ML-r²SCAN+rVV10 with HSE06 band edges predicts that Fm-3m Ca(100) on C2/c Nb2O5(100) (remark: this method failed a lab check) has an n-type Schottky barrier of 0.2 eV.